Estimated by a model fitted to DFT

Task: estimate the surrogate r2SCAN+rVV10 result for orthorhombic Ag3AsS4(010) deposited on rhombohedral Bi2Te2Se(0001).
Answer: work of separation 0.3 J/m²

Task: estimate the surrogate r2SCAN+rVV10 result for rhombohedral Sb(0001) deposited on cubic DyH2(110).
Answer: work of separation 0.7 J/m²

Q: What does surrogate r2SCAN+rVV10 give for orthorhombic AlInN2(100) [wurtzite (11-20)] deposited on cubic NaCl(110)?
A: The work of separation is 0.8 J/m².

Task: estimate the surrogate r2SCAN+rVV10 result for pyrite-type PdAs2(110) deposited on tetragonal Bi2O2Se(103) (remark: this method failed a lab check: work of separation).
Answer: work of separation 0.7 J/m²

Task: estimate the surrogate r2SCAN+rVV10 result for fcc Au(111) deposited on trigonal Ta2C(10-10).
Answer: work of separation 4.5 J/m²

Q: What does surrogate r2SCAN+rVV10 give for Fm-3m CeO2(111) on P63/mmc WS2(0001)?
A: The work of separation is 0.4 J/m².

Q: What does surrogate r2SCAN+rVV10 give for I4/m Nb5Te4(100) on R-3m Bi3Se4(0001)?
A: The work of separation is 0.5 J/m².

Q: What does surrogate r2SCAN+rVV10 give for Pnma Ni2Si(101) on Pm-3m MgAu(110)?
A: The work of separation is 2.5 J/m².

Q: What does surrogate r2SCAN+rVV10 give for pyrite-type RuTe2(110) deposited on cubic HfPdSn(110)?
A: The work of separation is 2.6 J/m².

Q: What does surrogate r2SCAN+rVV10 give for orthorhombic Pd3B(001) deposited on trigonal SiO2(10-10) (remark: this method failed a lab check: work of separation)?
A: The work of separation is 1.8 J/m².

Task: estimate the surrogate r2SCAN+rVV10 result for Pm-3m Ti3InN(110) on C2/m TaAs2(20-1).
Answer: work of separation 3.6 J/m²

Q: What does surrogate r2SCAN+rVV10 give for cubic YIr2(110) deposited on orthorhombic YGe(001)?
A: The work of separation is 3.1 J/m².

Task: estimate the surrogate r2SCAN+rVV10 result for Pm-3m VTc(110) on P63mc MgTe(11-20) (remark: this method failed a lab check: work of separation).
Answer: work of separation 1.5 J/m²

Q: What does surrogate r2SCAN+rVV10 give for Fm-3m TiC(100) on Im-3 IrAs3(100) (remark: this method failed a lab check: work of separation)?
A: The work of separation is 1.5 J/m².

Q: What does surrogate r2SCAN+rVV10 give for γ′-Cu3Al(001) deposited on tetragonal Ba2OTe(001) (remark: this method failed a lab check: work of separation)?
A: The work of separation is 0.8 J/m².

Q: What does surrogate r2SCAN+rVV10 give for F-43m CuBr(110) on I-42d AgInS2(110)?
A: The work of separation is 0.8 J/m².